Estimated by a model fitted to DFT

{"formula": "film of Ta4N5 (001) [I4/m] on Zr2Si (001) [I4/mcm]", "xc": "surrogate r²SCAN+rVV10", "interface separation energy [J/m^2]": 3.98}